Formula & Symmetry & Case & Theory & Remark & Result \\
\hline
NaSbO$_3$/LaAl$_{0.5}$Lu$_{0.5}$O$_3$ interface, (001) orientation, at the in-plane lattice constant of BaTi$_{0.25}$Ge$_{0.75}$O$_3$ & - & - & an ML model of a dielectric-dependent hybrid with spin–orbit coupling & this method failed a lab check & electron barrier from the first layer into the second 3.95 eV \\
rhombohedral TiCu$_4$Ge$_5$ & R3 & - & ML-DFT-r2SCAN & - & plasma frequency 3.88 eV \\
β-(In$_{0.125}$Ga$_{0.875}$)$_2$O$_3$/β-AlIn$_{0.25}$Ga$_{0.75}$O$_3$ interface, (010) orientation, at the in-plane lattice constant of β-Al$_{0.25}$In$_{0.5}$Ga$_{1.25}$O$_3$ & - & - & an ML model of a dielectric-dependent hybrid with spin–orbit coupling & this method failed a lab check & electron barrier from the first layer into the second 0.78 eV \\
CaY2HfSe6 & C2 & (111) surface & ML-DFT-r2SCAN & - & ionization potential 5.69 eV \\
BiGaO$_3$/KTa$_{0.5}$Sb$_{0.5}$O$_3$ interface, (001) orientation, at the in-plane lattice constant of KTaO$_3$ & - & - & an ML model of a dielectric-dependent hybrid with spin–orbit coupling & this method failed a lab check & hole barrier from the first layer into the second 1.22 eV \\
rhombohedral AgInO$_2$ & R-3m & - & ML-r2SCAN+U & - & static dielectric constant 8.5 \\
Ir solute in Al at 500 K & - & - & ML-DFT-r2SCAN & - & free energy of segregation to grain boundaries -0.63 eV \\
(010)-oriented orthorhombic TmPdV$_2$ surface & Cmcm & - & ML-DFT-r2SCAN & - & work function 3.06 eV \\